# A fitted model's guesses for real and hypothetical materials (not calculations)

With ML-r2SCAN+U, we obtain for rhombohedral actinium indium chromium oxide (AcInCr₂O₆) [R3] an in-plane (ab) electron effective mass of 0.85 m0.
Calculations on tetragonal lithium lanthanum copper fluoride (LiLaCu₂F₈) [I422] with ML-DFT (r2SCAN) yield an in-plane (ab) electron effective mass of 34 m0.
With ML-DFT (r2SCAN), we obtain for trigonal As2 Ba1 O8 Ti1 [P3̄] an in-plane (ab) electron effective mass of 2.83 m0.
With ML-DFT (r2SCAN), we obtain for tetragonal calcium palladium fluoride (CaPdF₄) [I4/mcm] an in-plane (ab) electron effective mass of 3.1 m0.